- AgInGeTe4 (I-4, no. 82), carbon at an interstitial site, in the growth regime where the defect forms most readily: ML-r2SCAN+rVV10 with HSE06 band edges (remark: further charges may be stable) formation energy with Fermi level in mid gap 4.04 eV
- NaCuCdGeSe4 (I-4, no. 82), vanadium replacing cadmium, in the growth regime where the defect forms most readily: ML-r2SCAN+rVV10 with HSE06 band edges (remark: further charges may be stable) formation energy with Fermi level in mid gap 1.06 eV
- RuGa2 (Fddd), La on Ga's site, in the growth that favours it most: ML-r2SCAN with HSE06 band edges (remark: further charges may be stable) formation energy with Fermi level in mid gap 3.43 eV
- copper indium oxide (R-3m, no. 166), nickel replacing copper, in the growth regime where the defect forms most readily: ML-r2SCAN with HSE06 band edges (remark: further charges may be stable) formation energy with Fermi level in mid gap 1.33 eV